Formula; Space group; System; Functional; Remark; Result
Ca3ZrSn6Rh7; Pm; -; ML-r2SCAN; -; heat of formation -0.70 eV per atom
Ti₂TeS₃; Pm, No. 6; -; ML-r2SCAN+rVV10; -; predicted bandgap 0.00 eV
elemental rhodium; Im3̄m, No. 229; isolated Al solute atom; ML-r2SCAN; -; solution enthalpy referenced to the pure solute element -2.11 eV
1L TiS₃/Mo (110) interface; -; -; ML-r2SCAN+rVV10 with HSE06 band edges; this method failed a lab check; n-type Schottky barrier height -0.07 eV
Zn₆CuRu₅; P3̄m1, No. 164; -; ML-r2SCAN; -; shear modulus 70 GPa
Pmn2₁ Cu₂CdSiSe₄ (010)/Fm3̄m SrTe (100); -; -; ML-r2SCAN+rVV10 with HSE06 band edges; -; valence band step from the substrate to the film -0.42 eV
amorphous 86.6SiO₂·10.3TiO₂·3.1Sc₂O₃; -; -; ML-HSE06; a learned potential made the glass; predicted band gap including tail states 5.11 eV
GaInSr₆P₆; R3m, No. 160; -; ML-r2SCAN+rVV10; -; heat of formation -1.16 eV per atom
LaGdN2; Ima2; Gd and La on each other's sites, charge: 0; ML-r2SCAN; -; ΔE for site exchange of a nearby atom pair -0.21 eV
RhAgTm; P6̄2m, No. 189; -; ML-r2SCAN; -; room-temperature resistivity 26.5 μΩ·cm
Ca₃SrSiN₄; I4₁/a, No. 88; carbon on the nitrogen site (C_{N}); ML-HSE06; further charges may be stable; transition level ε(0/-) measured from the VBM 1.55 eV
La (111) coating on BaO-terminated BaTiO₃ (001) (cubic perovskite type); -; -; ML-r2SCAN+rVV10 with HSE06 band edges; -; n-type Schottky barrier height 0.06 eV
Au3Lu on amorphous ZrO2; -; -; ML-r2SCAN; "a learned potential made the glass; this method failed a lab check"; effective metal work function 3.98 eV
Be (0001) coating on Sr-terminated SrZrO₃ (101) (orthorhombic perovskite type); -; -; ML-r2SCAN+rVV10; this method failed a lab check; W_sep 1.18 J/m2
Sr2Ag2SeSF2; I222; -; ML-r2SCAN; -; electron band mass 0.35 m_0
junction between β-AlGaO₃ and β-Al₀.₇₅In₀.₅Ga₀.₇₅O₃, (010) orientation, at the in-plane lattice constant of β-Al₁.₅In₀.₂₅Ga₀.₂₅O₃; -; -; an ML model of a dielectric-dependent hybrid+SOC; this method failed a lab check; valence band step from the second layer to the first layer -0.11 eV
Al₂ZnSiAs₄; I4̄2m, No. 121; -; ML-HSE06; -; predicted bandgap 1.96 eV
Au₃Ta₃C; Fd3̄m, No. 227; -; ML-r2SCAN, quasi-harmonic to first order; -; direction-averaged linear expansion coefficient αL(300 K) computed with the r2SCAN functional 8.6 ×10⁻⁶ K⁻¹
Ni2SnTe2Se; P21; Te and Se on each other's sites, charge: 0; ML-r2SCAN; -; ΔE for site exchange of a nearby atom pair 0.10 eV
ZrBa₂O₄; I4/mmm, No. 139; interstitial phosphorus atom (Pᵢ); an ML model of the study of a defect (r2SCAN, against HSE06's band edges); further charges may be stable; mid-gap defect formation energy in the most favourable chemical-potential limit 1.81 eV
amorphous Si₀.₅₆B₀.₄₄O₁.₄₃₁N₀.₂₃₃; -; -; ML-r2SCAN+rVV10; a learned potential made the glass; density ρ 2.11 g/cm3
WTaO₄; I4₁md, No. 109; -; ML-r2SCAN+U; -; predicted bandgap 0.89 eV
carbon; P6₃/mmc, No. 194; isolated W solute atom; ML-r2SCAN+rVV10; -; solution enthalpy referenced to the pure solute element 4.81 eV
amorphous 51MgO·49SiO₂; -; -; ML-r2SCAN+rVV10; a learned potential made the glass; modulus of elasticity in tension 97 GPa